* cubic Rh(111)/cubic ZnS(110), coincidence cell 2: ML-r2SCAN+rVV10 (remark: this method failed a lab check) W$_{sep}$ 1.9 J m⁻²
* tetragonal ZnSb$_{2}$O$_{6}$(100)/cubic NaF(100), coincidence cell 2: ML-r2SCAN+rVV10 (remark: this method failed a lab check) W$_{sep}$ 0.4 J m⁻²
* rhombohedral KLaS$_{2}$(0001)/cubic MgSc$_{2}$S$_{4}$(100): ML-r2SCAN+rVV10 (remark: this method failed a lab check) W$_{sep}$ 0.4 J m⁻²
* hexagonal WB$_{2}$(0001)/tetragonal HfO$_{2}$(100), coincidence cell 2: ML-r2SCAN+rVV10 (remark: this method failed a lab check) W$_{sep}$ 2.1 J m⁻²
* cubic LaPd$_{3}$(111)/orthorhombic BaPd(010): ML-r2SCAN+rVV10 (remark: this method failed a lab check) W$_{sep}$ 1.5 J m⁻²
* Im-3m Ta(111) on P63/mmc Mg(0001): ML-r2SCAN+rVV10 (remark: this method failed a lab check) W$_{sep}$ 2.5 J m⁻²
* Pnma GdScO3(001) on R-3c Al2O3(01-12): ML-r2SCAN+rVV10 (remark: this method failed a lab check) W$_{sep}$ 2.4 J m⁻²
* orthorhombic Ca$_{2}$Sn(001)/cubic MgIn$_{2}$S$_{4}$(100): ML-r2SCAN+rVV10 (remark: this method failed a lab check) W$_{sep}$ 1.7 J m⁻²